# Properties predicted by machine learning for materials that may not exist (not simulated directly)

Crystal & Space group & Functional & Remark & Result \\
\hline
bilayer InBr2 & - & ML-r2SCAN+rVV10 & this method failed a lab check & separation work 0.185 J/m² \\
manganese tantalum vanadium oxide (MnTaVO$_6$) & P$\bar{3}$1c, #163 & ML-r2SCAN meta-GGA & - & ΔE$_f$ -2.63 eV atom⁻¹ \\